{"compound": "Al3Na3Ba2Rb6F24", "space_group": "I4mm, tetragonal", "method": "ML-DFT (r2SCAN)", "hole effective mass m_p* [m_e]": 13.9}
{"compound": "InAg3I6", "space_group": "P21/c, monoclinic", "method": "ML-r²SCAN+rVV10", "hole effective mass m_p* [m_e]": 1.51}
{"compound": "VMgSiO4", "space_group": "P4122, tetragonal", "method": "ML-r²SCAN+U", "hole effective mass m_p* [m_e]": 11.6}
{"compound": "Nb6Ba11GeSe2S26", "space_group": "P1, triclinic", "method": "ML-r²SCAN+rVV10", "hole effective mass m_p* [m_e]": 3.4}
{"compound": "CaTlLiF6", "space_group": "Cmme, orthorhombic", "method": "ML-DFT (r2SCAN)", "hole effective mass m_p* [m_e]": 5.0}
{"compound": "Li2TeCl6", "space_group": "R-3, rhombohedral", "method": "ML-r²SCAN+rVV10", "hole effective mass m_p* [m_e]": 3.7}
{"compound": "MnSi6Sn3GeO19", "space_group": "P4/nmm, tetragonal", "method": "ML-r²SCAN+rVV10", "hole effective mass m_p* [m_e]": 16.8}
{"compound": "MgAs2P2", "space_group": "P41212", "method": "ML-r²SCAN+rVV10", "hole effective mass m_p* [m_e]": 0.96}
{"compound": "IrMgLu2Ca6O12", "space_group": "P3m1, trigonal", "method": "ML-DFT (r2SCAN)", "hole effective mass m_p* [m_e]": 4.5}
{"compound": "Zn2HgMgTe4", "space_group": "I-4, tetragonal", "method": "ML-r²SCAN+rVV10", "hole effective mass m_p* [m_e]": 0.59}
{"compound": "InMgRbSO4", "space_group": "Pmm2, orthorhombic", "method": "ML-r²SCAN+rVV10", "hole effective mass m_p* [m_e]": 1.63}
{"compound": "Ga2K2OS2F2", "space_group": "P21, monoclinic", "method": "ML-DFT (r2SCAN)", "hole effective mass m_p* [m_e]": 3.17}
{"compound": "SrCaMg4Te6", "space_group": "P2", "method": "ML-r²SCAN+rVV10", "hole effective mass m_p* [m_e]": 0.80}
{"compound": "Sr2TlRb3O6", "space_group": "P-1, triclinic", "method": "ML-DFT (r2SCAN)", "hole effective mass m_p* [m_e]": 6.5}
{"compound": "Ag2CuVLu4O12", "space_group": "P1, triclinic", "method": "ML-DFT (r2SCAN)", "hole effective mass m_p* [m_e]": 4.3}
{"compound": "PdK2S2", "space_group": "Immm, orthorhombic", "method": "ML-r²SCAN+rVV10", "hole effective mass m_p* [m_e]": 1.66}
{"compound": "RbLiGe2O5", "space_group": "P21", "method": "ML-DFT (r2SCAN)", "hole effective mass m_p* [m_e]": 13.1}
{"compound": "Si26H16Nb8O2", "space_group": "P-1", "method": "ML-r²SCAN+rVV10", "hole effective mass m_p* [m_e]": 1.40}
{"compound": "K2Ag2ThSe4", "space_group": "C2/m", "method": "ML-r²SCAN+rVV10", "hole effective mass m_p* [m_e]": 0.92}
{"compound": "UAl2O6", "space_group": "Pnnm, orthorhombic", "method": "ML-DFT (r2SCAN)", "hole effective mass m_p* [m_e]": 2.60}
{"compound": "Al31FeO48", "space_group": "R3, rhombohedral", "method": "ML-DFT (r2SCAN)", "hole effective mass m_p* [m_e]": 11.7}
{"compound": "Ca4LaSc5SeO12", "space_group": "P1", "method": "ML-DFT (r2SCAN)", "hole effective mass m_p* [m_e]": 2.22}
{"compound": "TiAg2SrSe3S", "space_group": "P1, triclinic", "method": "ML-r²SCAN+rVV10", "hole effective mass m_p* [m_e]": 0.42}
{"compound": "ZrCu4Te4", "space_group": "R3, rhombohedral", "method": "ML-DFT (r2SCAN)", "hole effective mass m_p* [m_e]": 0.75}